Values estimated by a neural network.

[ML-r²SCAN] Y5KSe8 (C2/m), (001) slab: surface energy = 0.31 J/m2
[ML-r²SCAN] Ti4Hf5C10 (P2/m): bulk modulus = 239 GPa